Estimates, from a fitted model

For each compound: ML-estimated incompressibility [GPa]; ML-estimated room-temperature thermal conductivity [W/(m K)]; ML-estimated mean atomic volume [Å^3]
RbFeBr3 [Pnma] is 17 0.79 29.7
Sr0.34S0.66N6 is 17 2.13 15.32
In₁₀Cd₃Tl₂S₁₈ is 50 1.23 23.0
Al₀.₈₄₅₅Cr₀.₀₄₄₅B₂ is 180 85 8.60
CoTeC4N4 is 19 3.64 19.73
AsNiO is 140 20.5 12.29
ReYb₂Ca₂LiO₉ is 120 2.02 12.24
W₃Ce₄SrBr₃O₁₅ is 90 1.98 15.93